Estimated by a model fitted to DFT

[ML-r²SCAN+rVV10] P63/mmc Tl(0001) on Fm-3m ZrB12(110): separation work = 1.52 J/m^2